Output of a DFT surrogate for real and hypothetical materials:

Within ML-r²SCAN, ordered Na1.5Li1.5As [#164] is found to have an energy of formation of -0.68 eV per atom.
Within ML-r²SCAN, CaIrRu2In4 [#166] is found to have an energy of formation of -0.20 eV per atom.
Within ML-r²SCAN, Ag4Ti5As [#123] is found to have an energy of formation of -0.17 eV per atom.
Within ML-r²SCAN, Sr3Zn4Ge2 [#12] is found to have an energy of formation of -0.47 eV per atom.
CrS2IO8 [#12] was studied in ML-r2SCAN+U, where its energy of formation equals -1.47 eV per atom.
SrGaCl4 [#13] was studied in ML-optB86b-vdW, where its energy of formation equals -1.89 eV per atom.
HfV2Co [#156] was studied in ML-r²SCAN, where its energy of formation equals -0.09 eV per atom.
Cd4SiTeSe [#9] was studied in ML-r2SCAN+rVV10, where its energy of formation equals -0.24 eV per atom.